# Learned estimates of DFT results for real and hypothetical materials (not first-principles results)

ML-r²SCAN gives melt-quenched amorphous Co₈₇Zr₃P₁₀ (at.%) (remark: a learned potential made the glass; the modulus is about 15% above a fully relaxed glass's) a modulus of elasticity in tension of 157 GPa.
ML-r2SCAN+rVV10 with HSE06 band edges gives tetragonal SrS₂(001) deposited on cubic Si(111) a VBO (SrS₂ relative to Si) of -0.19 eV.
ML-r2SCAN+rVV10 with HSE06 band edges gives the hexagonal Re(10-10)/orthorhombic CaSO₄(001) contact (remark: this method failed a lab check) an n-type SBH of 3.54 eV.
ML-r²SCAN gives CsLiThO₃ (cesium lithium thorium oxide) (C2/m, no. 12) an estimated VBM–CBM gap of 4.00 eV.
ML-r²SCAN gives YInO₃ (yttrium indium oxide) (P6₃/mmc, no. 194) a high-frequency dielectric constant of 3.97.
ML-r²SCAN predicts that the (001) surface of Ti₄C (titanium carbide) (C2/m, no. 12) has a work function Φ of 4.11 eV.
ML-RPBE predicts that the (010) surface of NbNi2Zn2 (Cmmm) has a RPBE-calculated adsorption energy E_ads for OH of -0.23 eV.
ML-r2SCAN with HSE06 band edges gives MoNi₃ on top of Si(001) (remark: this method failed a lab check) an n-type SBH of 0.55 eV.
ML-r2SCAN+rVV10 gives glassy (Y₂O₃)₀.₃₆₁(La₂O₃)₀.₂₇₉(ZrO₂)₀.₃₆₁ (remark: a learned potential made the glass) a formation energy of -3.76 eV/atom.
ML-r²SCAN predicts that HfNb₂HC (R-3m, no. 166) has a shear modulus μ of 84 GPa.
ML-r²SCAN predicts that a crystalline Ir₃W/a-HfO₂ gate stack (remark: a learned potential made the glass; this method failed a lab check) has an EWF of 4.72 eV.
ML-r²SCAN gives TaV₅Si₂ (tantalum vanadium silicide) (P-4m2, no. 115) a plasma frequency ω_p of 2.95 eV.
ML-r2SCAN+rVV10 predicts that orthorhombic RuGa₂(001) covered by fluorite-type NiSi₂(111) (remark: this method failed a lab check) has a work of separation of 2.56 J m⁻².
ML-r2SCAN+U predicts that Sr₂MnHfO₆ (strontium manganese hafnium oxide) (I4/m, no. 87) (remark: without LO-TO splitting) has a top zone-centre optical mode of 825 cm^-1.
ML-r²SCAN predicts that NbAu₂ on top of β-Ga₂O₃(001) has an interfacial energy per unit area (γ_int) of 0.43 J m⁻².
ML-HSE gives an O-for-N substitution in InN (indium nitride) (Fm-3m, no. 225) (remark: further charges may be stable) a (+/0) thermodynamic transition level above the valence band edge of 0.93 eV.